Machine-learning estimates, not calculations

ML-HSE06 gives a Lu atom occupying a Hf site beside As at an O site in monoclinic HfO2 (P21/c) a reaction energy gain for As_O(+3) + Lu_Hf(-1) → As_O–Lu_Hf(+2) of 1.07 eV. ML-predicted HSE06 gives the first-neighbour pair formed by Cr at an interstitial site and one Mn atom in an interstitial position in 4H-SiC (P63mc) a binding energy of the pair in charge state +2 of 0.72 eV. ML-predicted HSE06 gives substitutional B on the Ga site in the first coordination shell of the Cl interstitial in wurtzite GaN an energy gain upon B_Ga(0) + Cl_i(+1) → B_Ga–Cl_i(+1) of 1.25 eV. ML-predicted HSE06 gives Al on the Si sublattice and substitutional Zn on the Si site on neighbouring sites in α-quartz SiO2 (remark: shallow levels aren't counted) a CBM-referenced depth of ε(+1/0) of 7.28 eV. surrogate HSE06 gives a complex of the C-on-O substitution and a single O interstitial at nearest-neighbour separation in β-Ga2O3 a fixed-charge binding energy for C_O(+2) + O_i(0) → C_O–O_i(+2) of 3.58 eV. ML-HSE06 gives Pd at a site normally held by Si adjacent to the In_Si substitutional defect in silicon (remark: shallow levels aren't counted) a 0/-1 thermodynamic level below the CBM of 0.38 eV. surrogate HSE06 predicts that Ba in place of one Zr atom paired with substitutional C on the O sublattice in monoclinic ZrO2 has a binding energy of the -4 complex of -1.47 eV. ML-HSE06 gives the Fe_Al substitutional defect adjacent to Zr substituting for Al in α-Al2O3 (R-3c) an energy gain upon Fe_Al(+1) + Zr_Al(+1) → Fe_Al–Zr_Al(+2) of -0.17 eV. ML-HSE06 gives a complex of one Na atom in place of a host Hf atom and Mg substituting for Hf at nearest-neighbour separation in Hf0.5Zr0.5O2 in hafnia's polar orthorhombic form, with Hf and Zr in alternate (001) planes a binding energy for Mg_Hf(-2) + Na_Hf(-3) → Mg_Hf–Na_Hf(-5) of -0.79 eV. ML-estimated HSE06 predicts that P occupying one O site paired with Sc substituting for Ti at nearest-neighbour distance in tetragonal SrTiO3 (I4/mcm) has a binding energy with pair and constituents neutral of 1.92 eV. ML-estimated HSE06 predicts that a complex of Si at an O site and an extra, interstitial H atom in anatase TiO2 has a binding energy (positive if they attract) (Si_O(+2) + H_i(+1) → Si_O–H_i(+3)) of 0.32 eV. estimated HSE06 predicts that a F interstitial beside a Ca_La substitution in rhombohedral LaAlO3 (R-3c) has a neutral-state association energy of 0.94 eV. surrogate HSE06 gives phosphorus replacing a nitrogen atom paired with scandium substituting for aluminum in 2H-AlN a complex binding energy, P_N(+3) + Sc_Al(0) → P_N–Sc_Al(+3) of 0.61 eV. surrogate HSE06 gives Ga substituting for Be immediately neighbouring an extra Fe atom between lattice sites in wurtzite BeO a binding energy (positive if they attract) (Fermi level at the conduction band's bottom) of 0.12 eV. surrogate HSE06 gives the V_Ga defect paired with a single S atom replacing P at nearest-neighbour distance in zinc-blende GaP (F-43m) (remark: shallow levels aren't counted) a transition level above valence band (-1/-2) of 0.79 eV. surrogate r2SCAN gives Si(i) in the +2 charge state in YOF (R-3m) (rhombohedral) a kinetic barrier to long-range diffusion of 1.74 eV. ML-estimated HSE06 gives Zr_Zn–V_Zn pair, q = 0 in ZnO (wurtzite) an energy barrier for diffusion (excluding formation) of 1.49 eV. ML-estimated HSE06 predicts that the P_O-Li_i complex in cubic Y2O3 (remark: shallow levels aren't counted) has a (+8/+6) level measured from the valence band maximum of 0.7 eV. ML-estimated HSE06 predicts that a single W atom replacing Mo adjacent to Ga substituting for Mo in 2H-MoS2 (P63/mmc) has a fixed-charge binding energy (q = -1) of -0.12 eV. ML-estimated r2SCAN predicts that interstitial Ni diffusion in Cu2O (Pn-3m) (cuprite, charge +2) has a migration barrier of 0.73 eV. surrogate HSE06 predicts that the Be_i-Ni_i pair in zircon, ZrSiO4 (remark: shallow levels aren't counted) has a position of the 0/-1 level above the VBM of 6.11 eV. ML-estimated HSE06 gives Cl migration by the vacancy mechanism in In2O3 (Ia-3) (bixbyite, on O's site, paired with a vacancy of O, charge +1) a diffusion barrier of 2.75 eV. ML-estimated HSE06 predicts that Ca on B's site next to Sc on B's site in hexagonal BN has a stabilization energy of the pair in Ca_B(-1) + Sc_B(0) → Ca_B–Sc_B(-1) of 0.57 eV. surrogate HSE06 gives Ga on P's site next to interstitial F in ZB InP a binding energy evaluated at the conduction band's bottom of -0.26 eV.